Estimates from a network trained on simulations for known or invented materials.

Within ML-HSE06 + SOC, In0.375Ga0.625N/Al0.125Ga0.875N on GaN(0001) (remark: this method failed a lab check) is found to have an electron barrier from the first layer into the second of 1.10 eV.
MgO(100) (Fm-3m) grown on TiTc(110) (Pm-3m) was studied in ML-r2SCAN+rVV10 (remark: this method failed a lab check), where its work of separation equals 1.31 J/m².
Within ML-r2SCAN with HSE06's shift, a-Ga2O3-SnO2-In2O3-SiO2 (28.5 mol% Ga2O3, 17.5 mol% In2O3 and 5.8 mol% SiO2, balance SnO2) (remark: a learned potential made the glass; this method failed a lab check) is found to have an estimated Tauc gap of 2.56 eV.
The (11-3) surface of CeZr7O16 in P-1 was studied in ML-r2SCAN meta-GGA, where its ionization potential equals 6.80 eV.
the RuO2(110)/single-layer h-BN contact was studied in ML-r2SCAN+rVV10, where its unrelaxed work of separation equals 0.42 J/m².
Within ML-r2SCAN+rVV10, the cubic Cu3Au(301) surface in Im-3, cubic is found to have a surface energy of 1.78 J/m².
Within an ML model of a dielectric-dependent hybrid + SOC, the junction between KTaO3 and Sr0.5Ba0.5HfO3 on a (001) PbSn0.5Ti0.5O3 substrate (remark: this method failed a lab check) is found to have a hole barrier from the first layer into the second of 0.21 eV.
Within ML-r2SCAN+rVV10, quasi-harmonic to first order, HfMoO5 in C2/c is found to have a mean linear thermal expansion at 300 K by r2SCAN of 6.7 10⁻⁶/K.
Within ML-r2SCAN+U on a learned potential's paths, O vacancy hopping in monoclinic V4FeCuO12 in C2, monoclinic (ion charge: -2, path: the easiest) is found to have a migration barrier of 0.65 eV.
Within ML-r2SCAN with HSE06 band edges, the interface between TiRu and InP(001) (remark: this method failed a lab check) is found to have an electron barrier of 0.33 eV.
The point defect V(Sr)[0] in monoclinic InSr3O in C2/c, monoclinic (Sr-rich) was studied in ML-r2SCAN meta-GGA, where its defect formation energy equals 1.55 eV.
TiLu5B12 in P6/mmm was studied in ML-r2SCAN meta-GGA, where its energy of formation equals -0.78 eV per atom.
tetragonal Ga2SrTe4 in I4/m, tetragonal was studied in ML-r2SCAN meta-GGA, where its electronic permittivity by r2SCAN equals 8.2.
Within ML-r2SCAN meta-GGA, the monoclinic ScBi7O12(21-1) surface in C2/c, monoclinic (from the bulk band edges) is found to have an ionization potential of 5.03 eV.
the hexagonal TaGe4(10-11) surface in P6_3/mmc, hexagonal was studied in ML-r2SCAN meta-GGA, where its work function equals 4.58 eV.
Within ML-r2SCAN+U+rVV10, RaHf3V8O24 in P-1 is found to have a hole mass of 11.4 m_e.
trigonal Cd3P8 in P3_112, trigonal was studied in ML-HSE06 with spin-orbit coupling, where its estimated band gap equals 1.62 eV.
Within ML-r2SCAN meta-GGA, a-S37As35Se20Ba8 (remark: a learned potential made the glass) is found to have a static dielectric constant of 11.5.
the interface between Ni3Sb and O-terminated diamond(111) was studied in ML-r2SCAN with HSE06 band edges (remark: this method failed a lab check), where its electron barrier equals 3.88 eV.
the interface between ZrRh3 and c-BN(001) was studied in ML-r2SCAN with HSE06 band edges (remark: this method failed a lab check), where its electron barrier equals 3.64 eV.
amorphous Si52Mg31Ti10Al7 oxide was studied in an ML model of a learned potential, where its density equals 2.58 g/cm³.
V3B4(001) (Immm) grown on SnSe2(0001) (P-3m1) was studied in ML-r2SCAN+rVV10 (remark: this method failed a lab check), where its work of separation equals 3.17 J/m².
Within ML-r2SCAN+rVV10, amorphous Zn65Te21Sn9Ag5 oxide (remark: a learned potential made the glass) is found to have a formation energy of -1.52 eV/atom.
Within ML-r2SCAN meta-GGA, Sr3Mg2O5 in Immm is found to have a mean lattice thermal conductivity with one isotope of each element at 300 K by the Boltzmann equation in r2SCAN of 5.9 W/(m K).
SrSn4S5 in Immm was studied in ML-r2SCAN+rVV10, where its hole mass equals 0.142 m_e.
the hexagonal FeMnAs(10-10) surface in P-62m, hexagonal was studied in ML-r2SCAN meta-GGA, where its work function equals 4.22 eV.
Within ML-r2SCAN with HSE06's shift, amorphous Ge34As8Se58 (remark: a learned potential made the glass; this method failed a lab check) is found to have an estimated Tauc gap of 1.36 eV.
The (001) surface of La2Ti2O5S2 in I4/mmm was studied in ML-r2SCAN meta-GGA, where its ionization potential equals 6.60 eV.
Within ML-r2SCAN meta-GGA, the monoclinic OsZnWZr3Si3(110) surface in Pm, monoclinic is found to have a surface energy of 2.19 J/m².
orthorhombic W3Ti10Zr8N19 in Pmmm, orthorhombic was studied in ML-r2SCAN meta-GGA, where its estimated band gap equals 0.00 eV.
Within ML-r2SCAN meta-GGA, a-HfO2-La2O3-Al2O3 (30 mol% La2O3 and 3.3 mol% Al2O3, balance HfO2) (remark: a learned potential made the glass) is found to have a static dielectric constant of 21.6.
KTaO3(110) (Pm-3m)/CdS(100) (F-43m) was studied in ML-r2SCAN+rVV10 with HSE06 band edges, where its valence offset (film less substrate) equals -1.62 eV.